Neural-network predictions for possibly hypothetical materials

compound & symmetry & system & method & remark & result \\
\hline
Sr4CaO5 & P63/mmc & - & ML-r²SCAN & - & hole polaron effective mass 4.2 m0 \\
Y14Fe6CuSn2 & Im-3 & - & ML-r²SCAN & - & binding energy per atom relative to free atoms (SOC included) 4.25 eV/atom \\
TiNbAs4 & Immm & - & ML-r²SCAN & - & single-crystal elastic constant C11 239 GPa \\
Rb3AtBr2 & Immm & - & ML-r2SCAN with spin–orbit coupling & - & r2SCAN-calculated gap including spin-orbit effects 3.27 eV \\
K2Tl2PtO6 & C2/m & - & ML-HSE & - & estimated E_g^dir 2.67 eV \\
Fe3Se4S2 & P-6m2 & - & ML-r2SCAN+rVV10 & - & largest spin magnetic moment in an atom-centered sphere 2.11 μB \\
MoCoNi6 & P4/mmm & - & ML-r²SCAN & - & single-crystal elastic constant C66 136.0 GPa \\
SbTe2 & P21/m & - & ML-r2SCAN+D4 & - & mean atomic volume 34.0 Å^3/atom \\
Rb3W2Br9 & P63/mmc & - & ML-r2SCAN+U+rVV10 & - & single-crystal elastic constant C44 5.5 GPa \\
KLiAg2Br3Cl & Cmcm & - & ML-r2SCAN+rVV10 & - & valence-band density-of-states effective mass 1.92 m0 \\
Nb6AgBi & P4/nmm & - & ML-r²SCAN & - & interband contribution to ε_2 at 0.5 eV 79 \\
ATH (Al(OH)3) & R-3 & - & ML-r2SCAN shifted to the HSE06 gap & - & estimated E_onset − E_g 0.117 eV \\
Ti16Cu3Pd9Ru4 & P-6 & - & ML-r²SCAN & probably metallic, and in good metals electrons carry most of the heat & κ_ph,min 0.99 W m-1 K-1 \\
Sc4Ni2ZnGa & R-3m & - & ML-r²SCAN & - & small-sphere absorption in water over the 400–700 nm range 15.9 μm²/μm³ \\
ThSc3Ni2 & Fmm2 & - & ML-r²SCAN & - & density of states at the Fermi level 0.93 per eV per atom \\
GdGeO & P4/nmm & (101) facet & ML-r²SCAN & - & isotropic surface stress f (tensile positive) 0.74 N/m \\